Estimated by a model fitted to DFT

When Pm-3n Nb3Sn(111) on P63/mmc BN(0001) is calculated with ML-estimated r²SCAN+rVV10 (remark: this method failed a lab check: work of separation), the work of separation is 0.57 J/m².

When a Pt<sub>3</sub>Sn(111) coating on BaO(001) is calculated with ML-estimated r²SCAN+rVV10 (remark: this method failed a lab check: a work of adhesion's change between two substrates), the work of separation is 1.02 J/m².

We ran ML-estimated r²SCAN+rVV10 on a Ce(001) coating on SrVO<sub>3</sub>(110) (remark: this method has passed no lab check, and failed one on pairs that react) and found that its work of separation is 2.75 J/m².

When PrB<sub>6</sub>(111)/TbPO<sub>4</sub>(110) is calculated with ML-estimated r²SCAN+rVV10 (remark: this method failed a lab check: work of separation), the work of separation is 1.17 J/m².

When Fd-3m YNi2(110) on Pm-3m CuAu3(110) is calculated with ML-estimated r²SCAN+rVV10, the work of separation is 3.56 J/m².

When Ni<sub>2</sub>In<sub>3</sub>(0001)/Ba<sub>3</sub>V<sub>2</sub>O<sub>8</sub>(0001) is calculated with ML-estimated r²SCAN+rVV10 (remark: this method failed a lab check: work of separation), the work of separation is 0.37 J/m².

When a RuAl(110) coating on BaO-ended BaZrO<sub>3</sub>(001) is calculated with ML-estimated r²SCAN+rVV10 (remark: this method failed a lab check: a work of adhesion's change between two substrates), the work of separation is 0.98 J/m².

We ran ML-estimated r²SCAN+rVV10 on Pt(100)/SnF<sub>3</sub>(100) (remark: this method failed a lab check: work of separation) and found that its work of separation is 0.5 J/m².

We ran ML-estimated r²SCAN+rVV10 on Ir(001) on Si-ended La2SiO5(010) (X1 oxyorthosilicate structure) (remark: this method failed a lab check: a work of adhesion's change between two substrates) and found that its work of separation is 1.13 J/m².

We ran ML-estimated r²SCAN+rVV10 on Ta<sub>4</sub>AlC<sub>3</sub>(0001)/Bi<sub>2</sub>SiO<sub>5</sub>(110) (remark: this method failed a lab check: work of separation) and found that its work of separation is 2.53 J/m².

When AgInSe<sub>2</sub>(110)/Ba<sub>2</sub>BiSbO<sub>6</sub>(11-20) is calculated with ML-estimated r²SCAN+rVV10, the work of separation is 0.63 J/m².

We ran ML-estimated r²SCAN+rVV10 on R3m NiS(10-11) on Pmn21 Te2SO7(010) (remark: this method failed a lab check: work of separation) and found that its work of separation is 0.26 J/m².

We ran ML-estimated r²SCAN+rVV10 on ErMg(111)/OsAl<sub>2</sub>(101) (remark: this method failed a lab check: work of separation) and found that its work of separation is 3.22 J/m².

We ran ML-estimated r²SCAN+rVV10 on CaSe(100)/PrOBr(001) and found that its work of separation is 0.52 J/m².

When PtTe(0001)/Bi<sub>2</sub>O<sub>2</sub>S(021) is calculated with ML-estimated r²SCAN+rVV10 (remark: this method failed a lab check: work of separation), the work of separation is 0.39 J/m².

When TiSi(210)/CaO(100) is calculated with ML-estimated r²SCAN+rVV10 (remark: this method failed a lab check: work of separation), the work of separation is 0.99 J/m².

We ran ML-estimated r²SCAN+rVV10 on hexagonal NbN(10-10)/AlAs(110) (remark: this method failed a lab check: work of separation) and found that its work of separation is 1.06 J/m².

We ran ML-estimated r²SCAN+rVV10 on Pnma SrNbO3(100) on Fd-3m Mg2GeO4(110) (remark: this method failed a lab check: work of separation) and found that its work of separation is 3.09 J/m².

We ran ML-estimated r²SCAN+rVV10 on Lu(0001)/Sr<sub>3</sub>SnO(100) and found that its work of separation is 1.68 J/m².

When Ba<sub>2</sub>CaWO<sub>6</sub>(110)/SnF<sub>4</sub>(001) is calculated with ML-estimated r²SCAN+rVV10, the work of separation is 0.6 J/m².

We ran ML-estimated r²SCAN+rVV10 on GdSb(100)/CdAs<sub>2</sub>O<sub>6</sub>(10-12) (remark: this method failed a lab check: work of separation) and found that its work of separation is 1.89 J/m².

When Cr(111)/PdCoO<sub>2</sub>(01-12) is calculated with ML-estimated r²SCAN+rVV10, the work of separation is 3.42 J/m².

We ran ML-estimated r²SCAN+rVV10 on Pd(100)/ZrRh<sub>3</sub>(111) and found that its work of separation is 4.16 J/m².

We ran ML-estimated r²SCAN+rVV10 on Fm-3m TbTe(100) on P63/mcm Y5Si3(10-10) and found that its work of separation is 1.44 J/m².

We ran ML-estimated r²SCAN+rVV10 on Ni<sub>5</sub>Ge<sub>3</sub>(110)/Pd<sub>4</sub>S(100) and found that its work of separation is 3.51 J/m².

We ran ML-estimated r²SCAN+rVV10 on a Zn(0001) coating on baddeleyite-structured HfO<sub>2</sub>(−111) (remark: this method failed a lab check: a work of adhesion's change between two substrates) and found that its work of separation is 0.65 J/m².

When ErMg(100)/Re(10-10) is calculated with ML-estimated r²SCAN+rVV10, the work of separation is 3.63 J/m².

We ran ML-estimated r²SCAN+rVV10 on Ca<sub>2</sub>Si(001)/GeSe(100) and found that its work of separation is 1.2 J/m².

We ran ML-estimated r²SCAN+rVV10 on Pm-3m NdB6(111) on Fm-3m TbAs(100) and found that its work of separation is 1.14 J/m².

When tetragonal ZrO<sub>2</sub>(100)/AlGaN<sub>2</sub>(100) [wurtzite (11-20)] is calculated with ML-estimated r²SCAN+rVV10, the work of separation is 2.11 J/m².

We ran ML-estimated r²SCAN+rVV10 on Pm-3m ScAl3(111) on I4/mmm In(101) and found that its work of separation is 1.57 J/m².

We ran ML-estimated r²SCAN+rVV10 on Ti<sub>3</sub>Al(0001)/AlF<sub>3</sub>(0001) (remark: this method failed a lab check: work of separation) and found that its work of separation is 1.75 J/m².